At the ML-r2SCAN+U level, Dy10GeW6O30 [#4] shows a transverse sound speed of 2.84 km/s.
At the ML-r²SCAN level, BiNiS4 [#14] shows a transverse sound speed of 2.47 km/s.
At the ML-r²SCAN level, Hf2TiInSn2Ru6 [#123] shows a transverse sound speed of 3.04 km/s.
According to ML-r²SCAN, Ti5MoAl2 [#139] has a transverse sound speed of 3.62 km/s.